formula, theory, shortest distance across [Å]
rhombohedral KNdTe2(10-14)/cubic Ir(111) junction, ML-r2SCAN+rVV10, 2.65